Properties predicted by machine learning for materials that may not exist (not first-principles results):

| Formula | Symmetry | Case | Theory | Remark | Result |
|---|---|---|---|---|---|
| Sr3Ru gate electrode on amorphous Al2O3 | - | - | ML-r2SCAN | a learned potential made the glass | unrelaxed work of separation 2.28 J/m² |
| Cu3Nb2O8 | P-1 | neutral O vacancy, O-rich conditions | ML-r2SCAN | - | defect formation energy 2.82 eV |
| a-GaGeAsTe (atomic ratio Ga:Ge:As:Te = 7:18:34:41) | - | - | ML-HSE06 | a learned potential made the glass | estimated gap without tail states 1.42 eV |
| Nb2Se(001)/CuAlS2(101) | - | - | ML-r²SCAN+rVV10 | this method failed a lab check | work of separation 0.79 J/m² |
| RbHf3N4 | R3m | - | ML-r2SCAN | - | bulk modulus 163 GPa |
| Mo6Ga2C | P4/mmm | (113) surface | ML-r2SCAN | - | surface energy 2.37 J/m² |
| Cs3Ca4Y3Cu6Ag3 | P3 | (11-26) face | ML-RPBE | - | adsorption energy of H by RPBE -0.44 eV |
| Cs2Pt3Se4 | Fmmm | - | ML-r2SCAN | - | bulk modulus 21.8 GPa |
| 1L MoS2/Mg(10-10) | - | - | ML-r²SCAN+rVV10 | - | unrelaxed work of separation 0.66 J/m² |
| a-GaAsTeSe (atomic ratio Ga:As:Te:Se = 10:47:13:30) | - | - | ML-r²SCAN+D3 | a learned potential made the glass | estimated gap without tail states 1.34 eV |
| SrLa2MoO6 | P21/c | Nb atom occupying a Mo lattice site | ML-r²SCAN with HSE06 band edges | further charges may be stable | transition level above valence band (0/-1) 1.53 eV |
| a-Ta23.1Ti4.6Ba2.7O69.6 | - | - | ML-r²SCAN+rVV10 | a learned potential made the glass | Young's modulus 87 GPa |
| GaAsP (P fraction 0.4375)/GaPSb (Sb fraction 0.375), pseudomorphic on InAs0.5625P0.4375(001) | - | - | ML-HSE06 + SOC | this method failed a lab check | hole barrier from the first layer into the second -0.17 eV |
| Ti2Co2SnTe | I-42d | Y atom occupying a Ti lattice site, Δμ at the growth limit of lowest defect ΔHf | ML-r²SCAN with HSE06 band edges | further charges may be stable | formation energy with Fermi level in mid gap 1.34 eV |
| a-Si–Al–Ti–O–N (33 at.% Si, 2.2 at.% Al, 1.1 at.% Ti, 48.5 at.% O and 15.3 at.% N) | - | - | an ML model of a learned potential | - | density 2.49 g/cm³ |
| FeNb15O11 | R-3c | Nb_Fe–Fe_Nb double antisite, charge: 0 | ML-r2SCAN | - | energy to exchange two nearby atoms 0.78 eV |
| Zn | Fm-3m | dilute Sn solute | ML-r2SCAN | - | heat of solution from its element 0.84 eV |
| N10H10Br2O6 | Cc | - | ML-r²SCAN+rVV10 | - | hole mass 10.0 m_e |
| Na2MnOsO6 | I4/m | - | ML-r²SCAN+U | - | estimated band gap 0.00 eV |
| Rh2TaGe | I4/mmm | (001) face | ML-r2SCAN | - | work function 4.61 eV |
| amorphous Lu71Sb29 oxynitride with 50% N | - | - | ML-r²SCAN with HSE06's shift | a learned potential made the glass; this method failed a lab check | estimated Tauc gap 2.75 eV |
| monolayer GeSe on Sb(0001) | - | - | ML-r²SCAN+rVV10 with HSE06 band edges | this method failed a lab check | electron barrier 1.05 eV |
| bilayer InSbTe3 | - | - | ML-r²SCAN+rVV10 | this method failed a lab check | work of separation 0.303 J/m² |
| a-Hf29.2Si3.1Mg1.7O66.1 | - | - | ML-r2SCAN | a learned potential made the glass | static dielectric constant 17.2 |